These calculated values have been blurred a little, so none is exact

Formula, Space group, System, Theory, Remark, Result
hexagonal BN, -, pair made of a Mg-on-B substitution and the N vacancy (Mg_B–V_N), approximate HSE06, -, association energy for neutral defects (energy cost of separating the pair) 5.97 eV
c-In2O3, -, pair made of a C-on-O substitution and the O vacancy (C_O–V_O), approximate HSE06, -, association energy for neutral defects (energy cost of separating the pair) 1.41 eV
α-Al2O3, R-3c, C on Al's site next to a vacancy of Al, approximate HSE06, v_Al can rearrange into a lower defect, association energy for C_Al (q = +1) + V_Al (q = -3) -> (C_Al-V_Al) (q = -2) (energy cost of separating the pair) 2.43 eV
alpha-GaN, -, pair made of an Al-on-Ga substitution and a Ca-on-Ga substitution (Al_Ga–Ca_Ga), approximate HSE06, -, association energy for EF = Ev + Eg/2 (energy cost of separating the pair) 0.29 eV
monoclinic InGaZnO4, P2/m, "pair made of a Zn antisite on the Ga site and the O vacancy (Zn_Ga–V_O), an ordered alloy", approximate HSE06, -, "association energy for p-type limit, EF = Ev (energy cost of separating the pair) 0.4 eV"
beta-Ga2O3, -, pair made of a S-on-O substitution and a Sn-on-Ga substitution (S_O–Sn_Ga), approximate HSE06, -, association energy for S_O (q = +2) + Sn_Ga (q = +1) -> (S_O-Sn_Ga) (q = +3) (energy cost of separating the pair) -1.07 eV
zinc-blende ZnSe, F-43m, In on Zn's site next to a vacancy of Se, approximate HSE06, -, "association energy for n-type limit, EF = Ec (energy cost of separating the pair) 1.69 eV"
m-HfO2, -, pair made of a Ca-on-Hf substitution and a W-on-Hf substitution (Ca_Hf–W_Hf), approximate HSE06, -, association energy for Ca_Hf (q = -2) + W_Hf (q = +2) -> (Ca_Hf-W_Hf) (q = 0) (energy cost of separating the pair) 1.31 eV
4H-SiC, -, pair made of a P-on-Si substitution and a Sc-on-Si substitution (P_Si–Sc_Si), approximate HSE06, -, "association energy for n-type limit, EF = Ec (energy cost of separating the pair) 0.64 eV"
wurtzite AlN, P63mc, pair made of a Li-on-Al substitution and the H interstitial (Li_Al–H_i), approximate HSE06, -, association energy for Li_Al (q = -2) + H_i (q = -1) -> (Li_Al-H_i) (q = -3) (energy cost of separating the pair) -1.02 eV
alpha-Ge, -, pair made of a substitutional Sb dopant and a substitutional Sn dopant (Sb_Ge–Sn_Ge), approximate HSE06, -, association energy for EF = Ev + Eg/2 (energy cost of separating the pair) 0.45 eV
diamond cubic Si, Fd-3m, Au on Si's site next to N on Si's site, approximate HSE06, -, association energy for Au_Si (q = 0) + N_Si (q = 0) -> (Au_Si-N_Si) (q = 0) (energy cost of separating the pair) 2.31 eV
ZB GaAs, -, pair made of a N-on-As substitution and the H interstitial (N_As–H_i), approximate HSE06, the host may rearrange around N_As–H_i(-1), association energy for N_As (q = 0) + H_i (q = -1) -> (N_As-H_i) (q = -1) (energy cost of separating the pair) 1.36 eV
HfZrO4, Pc, "Ga on Hf's site next to Y on Hf's site, an ordered alloy", approximate HSE06, the host may rearrange around Ga_Hf–Y_Hf(0), association energy for Ga_Hf (q = 0) + Y_Hf (q = 0) -> (Ga_Hf-Y_Hf) (q = 0) (energy cost of separating the pair) 0.81 eV
tetragonal rutile SnO2, -, pair made of a N-on-O substitution and a Nb-on-Sn substitution (N_O–Nb_Sn), approximate HSE06, N_O–Nb_Sn(+6) may not be converged; the host may rearrange around N_O–Nb_Sn(+6); N_O(+5) can rearrange into a lower defect; N_O(+5) may not be converged; the host may rearrange around N_O(+5), association energy for N_O (q = +5) + Nb_Sn (q = +1) -> (N_O-Nb_Sn) (q = +6) (energy cost of separating the pair) -0.3 eV
zinc-blende SiGe, F-43m, "Sb on Si's site next to a vacancy of Si, an ordered alloy", approximate HSE06, Sb_Si–v_Si(+1) can rearrange into a lower defect; Sb_Si–v_Si can rearrange into a lower defect, association energy for Sb_Si (q = +1) + V_Si (q = 0) -> (Sb_Si-V_Si) (q = +1) (energy cost of separating the pair) 0.66 eV
zinc-blende GaP, F-43m, vacancy of Ga next to a vacancy of P, approximate HSE06, v_Ga can rearrange into a lower defect; v_P can rearrange into a lower defect, association energy for V_Ga (q = 0) + V_P (q = +1) -> (V_Ga-V_P) (q = +1) (energy cost of separating the pair) 2.23 eV
Cu2O, Pn-3m, N on O's site next to Zn on Cu's site, approximate HSE06, -, association energy for neutral defects (energy cost of separating the pair) 1.7 eV
periclase (MgO), -, pair made of a Li-on-Mg substitution and a Li-on-Mg substitution (Li_Mg–Li_Mg), approximate HSE06, -, association energy for Li_Mg (q = -1) + Li_Mg (q = 0) -> (Li_Mg-Li_Mg) (q = -1) (energy cost of separating the pair) -0.27 eV
cubic Y2O3, Ia-3, pair made of an Al-on-Y substitution and the H interstitial (Al_Y–H_i), approximate HSE06, -, association energy for Al_Y (q = 0) + H_i (q = -1) -> (Al_Y-H_i) (q = -1) (energy cost of separating the pair) 0.29 eV
β-Si3N4, -, pair made of a Ge-on-Si substitution and the N vacancy (Ge_Si–V_N), approximate HSE06, -, association energy for Ge_Si (q = 0) + V_N (q = -1) -> (Ge_Si-V_N) (q = -1) (energy cost of separating the pair) 1.16 eV
monoclinic ZrO2, P21/c, pair made of a Ga-on-Zr substitution and a La-on-Zr substitution (Ga_Zr–La_Zr), approximate HSE06, -, association energy for Ga_Zr (q = -1) + La_Zr (q = -1) -> (Ga_Zr-La_Zr) (q = -2) (energy cost of separating the pair) 0.2 eV
zircon (ZrSiO4), -, pair made of a La-on-Zr substitution and the H interstitial (La_Zr–H_i), approximate HSE06, -, association energy for La_Zr (q = -1) + H_i (q = +1) -> (La_Zr-H_i) (q = 0) (energy cost of separating the pair) 0.43 eV
alpha-quartz SiO2, P3221, pair made of an Al-on-Si substitution and a C-on-Si substitution (Al_Si–C_Si), approximate HSE06, -, association energy for Al_Si (q = -1) + C_Si (q = 0) -> (Al_Si-C_Si) (q = -1) (energy cost of separating the pair) 0.41 eV